# Neural-network predictions for materials that may not exist

ML-r2SCAN+rVV10 predicts that La3ScS6 [R-3] has a m_e* of 3 m₀.

ML-DFT-r2SCAN gives LiCu2AsSe4 [Cmm2] a shear modulus μ of 20 GPa.